# Approximate values from a learned model (not first-principles results)

Within ML-r2SCAN+rVV10 with HSE06 band edges, the rock-salt CdO(100)/rhombohedral NaScO2(10-14) heterointerface is found to have a valence offset (film less substrate) of 0.39 eV.